Compound & Functional & Electron barrier [eV] \\
\hline
Pt₃Sn(111)/silicon carbide (110) (zinc blende type) stack & ML-r²SCAN+rVV10 with HSE06 band edges & 0.87 \\
Cu₃Au(111)/alumina(011̄2) (corundum type) stack & ML-r²SCAN+rVV10 with HSE06 band edges & 4.24 \\
indium(101)/lithium metasilicate-type lithium metasilicate (100) stack & ML-r²SCAN+rVV10 with HSE06 band edges & 3.10 \\
Pt₃Sn(111)/fluorite-type barium fluoride (110) stack & ML-r²SCAN+rVV10 with HSE06 band edges & 4.34 \\